| Compound | Space group | Case | Theory | Remark | Result |
|---|---|---|---|---|---|
| Pd$_2$Si (11$\bar{2}$1) contact on ZnSe (110) | - | - | ML-r2SCAN+rVV10 with HSE06 band edges | this method failed a lab check | electron injection barrier 0.98 eV |
| AuP$_8$ | C2/m | - | ML-r2SCAN+rVV10 | - | modulus of rigidity (G) 24.3 GPa |
| La2InCu2 | P4/mbm | - | ML-DFT (r2SCAN) | - | bulk resistivity at room temperature 80 μΩ-cm |
| In4AsP3 | Amm2 | O on P's site | ML-hybrid DFT (HSE06) | further charges may be stable | trap level E$_t$ − E$_v$ (+1/0) 1.01 eV |